Surrogate-model predictions

Compound & Theory & Remark & Interfacial work of separation [J/m2] \\
\hline
Pm$\bar{3}$n Mo$_3$Ge(100)/Pnma Co$_2$Si(100) stack & estimated r²SCAN+rVV10 & - & 5.36 \\
P6/mmm BaAg$_5$(0001)/Pnma LaYO$_3$(110) stack & estimated r²SCAN+rVV10 & this method failed a lab check: work of separation & 1.22 \\
Pm$\bar{3}$n V$_3$Sb(110)/P6$_3$/mmc NiSb(0001) stack & estimated r²SCAN+rVV10 & - & 4.73 \\
I4/mmm In(101)/I4/mmm Hf$_3$Te$_2$(001) stack & estimated r²SCAN+rVV10 & - & 0.47 \\
Pm$\bar{3}$m YbIn(110)/P$\bar{6}$m2 WC(11$\bar{2}$0) stack & estimated r²SCAN+rVV10 & - & 3.3 \\
P6/mmm FeSn(20-21) on P-1 HfZrO4(101) [baddeleyite (-101)] & estimated r²SCAN+rVV10 & this method failed a lab check: work of separation & 0.94 \\
Pm$\bar{3}$n Mo$_3$Ga(111)/P6$_3$mc InN(0001)A stack & estimated r²SCAN+rVV10 & this method failed a lab check: work of separation & 4.12 \\
P6$_3$/mmc Hf(10$\bar{1}$1)/P2$_1$/m HfTe$_3$(001) stack & estimated r²SCAN+rVV10 & - & 2.28 \\
P6$_3$/mmc Co(0001)/Pnnm CaBr$_2$(010) stack & estimated r²SCAN+rVV10 & this method failed a lab check: work of separation & 0.68 \\
Fm$\bar{3}$m Pb(100)/Fddd Sc$_2$Te$_3$(001) stack & estimated r²SCAN+rVV10 & this method failed a lab check: work of separation & 0.52 \\
P-3m1 SrMg2Bi2(10-11) on Fm-3m BaSe(100) & estimated r²SCAN+rVV10 & - & 0.73 \\
Fm-3m Co2FeAl(110) on Fddd TiSi2(001) & estimated r²SCAN+rVV10 & - & 3.91 \\
P4/mbm Nb$_3$Si$_2$(110)/P$\bar{6}$m2 TaN(10$\bar{1}$0) stack & estimated r²SCAN+rVV10 & - & 3.01 \\
I4/m Nb$_5$Te$_4$(100)/Pm$\bar{3}$m SrTl(100) stack & estimated r²SCAN+rVV10 & - & 0.87 \\
Pn$\bar{3}$m Ag$_2$O(100)/I$\bar{4}$2m NiSi$_3$P$_4$(100) stack & estimated r²SCAN+rVV10 & - & 2.32 \\
Ca(001) on OsO2(101) (rutile structure) & estimated r²SCAN+rVV10 & this method has passed no lab check, and failed one on pairs that react & 2.95 \\